Crystal; Symmetry; System; Functional; Work function φ [eV]
hexagonal C1 Nb4 P2 (11-21) surface; P-62m, No. 189; -; ML-DFT-r2SCAN; 4.1
ZnAg4Li4; I4/mmm; (103) surface; ML-DFT-r2SCAN; 3.4